A fitted model's guesses for real and hypothetical materials:

Q: What does ML-r²SCANh give for rhombohedral BaGa₂As₂O in R3m, rhombohedral?
A: The low-frequency dielectric constant is 13.

Task: estimate the ML-r²SCAN result for Ba2ZnTeO6 in C2/m.
Answer: low-frequency dielectric constant 18

Task: estimate the ML-PBEsol+U result for rhombohedral Cr₅O₁₂ in R3̄c, rhombohedral.
Answer: low-frequency dielectric constant 9

Q: What does ML-r²SCAN and HSE06 give for Pr5Tb11O24 in P1?
A: The low-frequency dielectric constant is 14.

Task: estimate the ML-r²SCAN result for trigonal Mg₄V₂O₉ in P3̄c1, trigonal.
Answer: low-frequency dielectric constant 18

Q: What does ML-r²SCAN and r²SCAN+rVV10 give for tetragonal Tl₅Se₂I in I4/mcm, tetragonal?
A: The low-frequency dielectric constant is 35.

Q: What does ML-r²SCAN give for monoclinic SrGaGeN₃ in P2₁, monoclinic?
A: The low-frequency dielectric constant is 12.

Task: estimate the ML-r²SCAN+U+rVV10 and HSE06 result for trigonal CeFeI₆ in P3̄1m, trigonal.
Answer: low-frequency dielectric constant 10

Q: What does ML-r²SCAN give for monoclinic Sm₂OS₂ in P2₁/c, monoclinic?
A: The low-frequency dielectric constant is 17.

Q: What does ML-HSEsol give for monoclinic Sc₃Ta₃Be₂O₁₄ in Cm, monoclinic?
A: The low-frequency dielectric constant is 27.

Q: What does ML-r²SCAN+rVV10 give for Sc2Ge3Te6 in C2/m?
A: The low-frequency dielectric constant is 100.

Task: estimate the ML-r²SCAN and HSE06 result for tetragonal Y₂BrClO₂ in P4/nmm, tetragonal.
Answer: low-frequency dielectric constant 13

Task: estimate the ML-r²SCAN result for Pd2InAlO2S2 in C2/m.
Answer: low-frequency dielectric constant 19

Task: estimate the ML-r²SCAN+rVV10 result for trigonal Be₃Hg₉Te₄Se₈ in P3̄, trigonal.
Answer: low-frequency dielectric constant 22

Q: What does ML-r²SCAN, with HSE06's ε∞ give for orthorhombic ZnMoO₄ in Cmmm, orthorhombic?
A: The low-frequency dielectric constant is 60.

Q: What does ML-r²SCANh give for MgSn2S3 in Fdd2?
A: The low-frequency dielectric constant is 60.